Output of a DFT surrogate for materials that may not exist (not calculations)

the GaAs1−xSbx (x = 0.25)/Cd0.0625Mg0.9375S0.5Te0.5 heterojunction, (110) orientation, at the in-plane lattice constant of In0.9625Ga0.0375P was studied in ML-HSE06 with spin–orbit coupling (remark: this method failed a lab check), where its band offset CBM(Cd0.0625Mg0.9375S0.5Te0.5) − CBM(GaAs0.75Sb0.25) equals 0.90 eV. Within ML-HSE06 with spin–orbit coupling, the ZnS1−xTex (x = 0.9375)/AlxGa1−xSb (x = 0.625) heterojunction, (110) orientation, at the in-plane lattice constant of GaSb (remark: this method failed a lab check) is found to have a band offset CBM(Al0.625Ga0.375Sb) − CBM(ZnS0.0625Te0.9375) of 0.04 eV. the AlSb/In0.875Al0.0625Ga0.0625As heterojunction, (001) orientation, at the in-plane lattice constant of GaSb was studied in ML-HSE06 with spin–orbit coupling (remark: this method failed a lab check), where its band offset CBM(In0.875Al0.0625Ga0.0625As) − CBM(AlSb) equals -1.33 eV. the InxAl1−xP (x = 0.6875)/ZnxMg1−xS (x = 0.875) heterojunction, (110) orientation, at the in-plane lattice constant of GaAs0.34P0.66 was studied in ML-HSE06 with spin–orbit coupling (remark: this method failed a lab check), where its band offset CBM(Zn0.875Mg0.125S) − CBM(In0.6875Al0.3125P) equals 0.31 eV.